Surrogate-model predictions for materials that may not exist (not calculations).

Calculations on interstitial H in AlWO4 [C2/m] with ML-DD-RSH-CAM (remark: further charges may be stable) yield a (+1/0) level relative to the valence band maximum of 2.12 eV.

With ML-HSE06 with spin–orbit coupling, we obtain for the Al0.125Ga0.875P0.625Sb0.375/AlP0.9375As0.0625 heterojunction on a (110) GaP substrate (remark: this method failed a lab check) a VBM of Al0.125Ga0.875P0.625Sb0.375 relative to AlAs0.0625P0.9375 of 1.57 eV.

With ML-r2SCAN, we obtain for the interface between crystalline Mo3TiN4 and a-Al2O3 (remark: a learned potential made the glass) a work of separation W_sep without relaxation of 1.44 J m⁻².

With ML-r2SCAN with HSE06 band edges, we obtain for nitrogen at the oxygen position (N(O)) in CaSO4 (calcium sulfate) [Cmcm] (remark: further charges may be stable) an acceptor ionization energy (0/−1) of 3.12 eV.